MgZrO3 (Pnma), O migration by the vacancy mechanism, charge: -2, path: the easiest by ML-r²SCAN on a learned potential's paths → migration barrier E_m 0.61 eV
hexagonal Li3AlH (P6_3/mmc, No. 194) by ML-r²SCAN, quasi-harmonic to first order → direction-averaged linear expansion coefficient α_L(300 K) computed with the r2SCAN functional 28.7 ×10⁻⁶ K⁻¹
monoclinic CdGa2SiAs4 (P2_1, No. 4) by ML-r2SCAN → bulk modulus K 69 GPa
amorphous Ta69La31 oxide by ML-r2SCAN (remark: a learned potential made the glass) → formation energy E_f -3.14 eV atom⁻¹
monolayer SnSe contacted by Tl(0001) by ML-r²SCAN+rVV10 with HSE06 band edges (remark: this method failed a lab check) → Φ_Bn 0.46 eV
orthorhombic Fe3Sb2O4Cl4 (Cmce, No. 64) by ML-r²SCAN+rVV10 → predicted electronic band gap 1.10 eV
monoclinic KAgTeS3 (P2_1/c, No. 14), N at the S position by an ML model of the study of a defect (r²SCAN+rVV10, against HSE06's band edges, with one trapped carrier's self-interaction removed) (remark: further charges may be stable) → mid-gap defect formation energy in the most favourable chemical-potential limit 3.34 eV
tetragonal Ca3Hg (P4_2/n, No. 86) by ML-r2SCAN → bulk modulus K 25.1 GPa
monoclinic Zn2GeSb2TeP2 (P2_1, No. 4), (301) surface plane, from the bulk band edges by ML-HSE06 → ionization energy 5.06 eV
rhombohedral ScHfIrPtMn2 (R3m, No. 160) by ML-HSE06 → predicted electronic band gap 0.00 eV
orthorhombic YMoO3 (Pnma, No. 62), (121) surface plane by ML-r²SCAN+U → ionization energy 4.51 eV
amorphous Sn41Sb36Ge17W6 oxide by ML-r²SCAN+rVV10 (remark: a learned potential made the glass) → mass per unit volume 5.87 g/cc
monolayer BiOCl contacted by Cd(0001) by ML-r²SCAN+rVV10 with HSE06 band edges (remark: this method failed a lab check) → Φ_Bn -0.36 eV
monoclinic FrH2AsO4 (P2_1, No. 4) by ML-r2SCAN → static dielectric constant ε_0 6.30
CuAlO2 (I-42d) by ML-HSE06, on the structure from r²SCAN → optical dielectric constant ε_∞ calculated with HSE06 3.55
interface between Tl3W and a-Al2O3 by ML-r2SCAN (remark: a learned potential made the glass; this method failed a lab check) → effective metal work function 3.84 eV
TiAs2O7 (C2/c), interstitial O by ML-r²SCAN with HSE06 band edges (remark: further charges may be stable) → ε(+1/0) − E_v 2.17 eV
orthorhombic LaPdIn2 (Cmcm, No. 63), (112) surface plane by ML-r2SCAN → vacuum work function 3.68 eV
cubic GaTh3O (Pm-3m, No. 221), (111) surface plane by ML-r2SCAN → surface formation energy 1.18 J/m²
tetragonal Nb5Se4(100)/tetragonal La2O2Te(103) interface by ML-r²SCAN+rVV10 with HSE06 band edges (remark: this method failed a lab check) → Φ_Bn 1.69 eV
La0.5Bi0.5Al0.75Sc0.25O3/Ba0.5Ca0.5Sn0.75Ge0.25O3 interface grown on SrTiO3(001) by an ML model of a dielectric-dependent hybrid + spin-orbit coupling (remark: this method failed a lab check) → conduction band offset E_c(Ba0.5Ca0.5Sn0.75Ge0.25O3) − E_c(La0.5Bi0.5Al0.75Sc0.25O3) -1.35 eV
a-Si0.9Y0.1O1.95 in contact with InGaAs2 by ML-r²SCAN with hybrid band edges (remark: a learned potential made the glass; this method failed a lab check) → conduction band offset (CBO, barrier for electrons) 4.48 eV
CsHSO4 (P21/c) by ML-r2SCAN → ε_inf 2.26
orthorhombic K2Sm2EuO8 (Pmmn, No. 59) by ML-r²SCAN0 → ε_inf 3.28
triclinic K2TaSbO6 (P-1, No. 2), T = 300 K by ML-r2SCAN → phonon thermal conductivity of the isotopically pure crystal 3.9 W m⁻¹ K⁻¹
monoclinic TaBi7H2 (C2/m, No. 12) by ML-r2SCAN → predicted electronic band gap 0.00 eV
interface between crystalline HfMoC2 and a-Al2O3 by ML-r2SCAN (remark: a learned potential made the glass) → unrelaxed work of separation 1.42 J/m²
Li2SrThF8 (I-4), Li vacancy by ML-r²SCAN with HSE06 band edges (remark: further charges may be stable) → ε(0/-1) − E_v 2.50 eV
Mg9Cd2CoZr12O36 (P1) by ML-r2SCAN → predicted electronic band gap 2.25 eV
orthorhombic Ca2Al2O5 (Pbam, No. 55) by ML-r2SCAN → static dielectric constant ε_0 12.7
NbCo4Pt (F-43m), (110) surface by ML-r2SCAN → surface formation energy 2.55 J/m²
rhombohedral Ba5PrCoHf5O18 (R3, No. 146) by ML-r²SCAN+rVV10 → ΔE_f -3.49 eV atom⁻¹